Estimates, from a fitted model

For each compound: ML-estimated T_m [K]; ML-estimated heat conductivity [W/(m K)]; ML-estimated linear expansion coefficient [10⁻⁶/K]
Li3Cd2In4Re3O20 | 1248, 1.7, 13.3
Cs2Si3(SbSe5)2 | 913, 0.57, 21.4
OCl | 157, 2.3, 44.8